Machine-learning estimates for materials that may not exist

[ML-r2SCAN+rVV10] InGaF4 in C2/c, monoclinic, (131) surface: surface energy = 0.4 J/m2